# Properties predicted by machine learning for real and hypothetical materials

ML-r2SCAN run on calcium dodecaboride (R32) finished: plasma frequency = 2.35 eV
ML-r2SCAN run on Zr8Sc2TaBePd6 (P-3m1) finished: plasma frequency = 2.79 eV
ML-r2SCAN run on SrZrAl (Pnma) finished: plasma frequency = 2.04 eV
ML-r2SCAN run on InNiNb4C2 (P-6m2) finished: plasma frequency = 3.05 eV